Neural-network predictions for possibly hypothetical materials.

With ML-DFT-PBEsol, we obtain for Sc3S2 (space group R-3m, no. 166) a shear modulus of 48 GPa.

With ML-DFT-r2SCAN, we obtain for a (1 0 0)-oriented Ti3Si2PoO12 surface (space group Pna21, no. 33) a surface energy of 0.9 J/m2.

With ML-HSE06 + SOC, we obtain for the AlAs1−xPx (x = 0.6875)/AlxGa1−xP (x = 0.9375) heterojunction, (001) orientation, at the in-plane lattice constant of GaAs0.1875P0.8125 (remark: this method failed a lab check) a hole barrier from the first layer into the second of 0.2 eV.

Calculations on a (1 0 -1)-oriented V2TiO7 surface (space group C2/c, no. 15) with ML-r2SCAN+U+rVV10 yield an ionization energy of 8.4 eV.

With ML-DFT-r2SCAN, we obtain for CdBi4As2AuO5 (space group P21, no. 4) an energy of formation of -0.8 eV/atom.

Calculations on non-crystalline Li–Bi–O–N (49.9 at.% Li, 10.9 at.% Bi, 34.9 at.% O and 4.3 at.% N) with ML-r2SCAN+rVV10 (remark: a learned potential made the glass) yield a Young's modulus of 57 GPa.

Calculations on non-crystalline Zr–La–O (26.7 at.% Zr, 8 at.% La and 65.3 at.% O) with ML-DFT-r2SCAN (remark: a learned potential made the glass) yield a static dielectric constant of 24.

With ML-DFT-r2SCAN, we obtain for largely disordered Zr3Sc in contact with amorphous Al2O3, with 4.5 interfacial O atoms per nm² (remark: a learned potential made the glass) a unrelaxed work of separation of 3.3 J/m².

With ML-r2SCAN+rVV10, we obtain for amorphous In53Mg20W18Ag9 oxide (remark: a learned potential made the glass) a formation energy of -2.0 eV/atom.

Calculations on Mo2ScCsS8 (space group P-3m1, no. 164) with ML-DFT-r2SCAN yield an estimated band gap of 1.5 eV.

Calculations on MnTiP2O8 (space group P21/m, no. 11) with ML-r2SCAN+U (remark: without LO-TO splitting) yield a top optical phonon of 1227 cm-1.

Calculations on ordered Cs0.5Li0.5GdO2 (space group Cmcm, no. 63) with ML-DFT-r2SCAN yield a mean electron mass of 0.8 m_e.